Machine-learning estimates, not calculations

- Cmcm HfSi2(010) on Pca21 ZrO2(100): ML-r²SCAN+rVV10 (remark: this method failed a lab check: work of separation) ideal work of separation 2.46 J/m2
- cubic HfRu (110)/orthorhombic BaPd (010) junction: ML-r²SCAN+rVV10 ideal work of separation 1.97 J/m2
- I4/mcm Ni2B(211) on Fm-3m Ac(100): ML-r²SCAN+rVV10 ideal work of separation 3.17 J/m2
- hexagonal Sc2O2S (0001)/cubic Xe (100) junction: ML-r²SCAN+rVV10 ideal work of separation 0.17 J/m2
- Pm-3m Sr3SnO(110) on I4/mmm In(101): ML-r²SCAN+rVV10 ideal work of separation 1.12 J/m2
- polar orthorhombic hafnia-structured HfO2 (210) covered by Mo (110): ML-r²SCAN+rVV10 (remark: this method failed a lab check: a work of adhesion's change between two substrates) ideal work of separation 1.8 J/m2
- hexagonal Co (10-11)/rhombohedral Ga2O3 (0001) junction: ML-r²SCAN+rVV10 (remark: this method failed a lab check: work of separation) ideal work of separation 1.68 J/m2
- rhombohedral Ag3AsS3 (11-20)/cubic LiI (100) junction: ML-r²SCAN+rVV10 ideal work of separation 0.35 J/m2
- cubic ScAs (100)/rhombohedral SrNiF6 (11-20) junction: ML-r²SCAN+rVV10 (remark: this method failed a lab check: work of separation) ideal work of separation 2.61 J/m2
- cubic Co2MnAl (110)/tetragonal MoSi2 (110) junction: ML-r²SCAN+rVV10 ideal work of separation 4.03 J/m2
- rhombohedral NaHF2 (01-12)/cubic GaAs (110) junction: ML-r²SCAN+rVV10 ideal work of separation 0.37 J/m2
- tetragonal Ti4O5 (001)/cubic Na2S (110) junction: ML-r²SCAN+rVV10 (remark: this method failed a lab check: work of separation) ideal work of separation 0.86 J/m2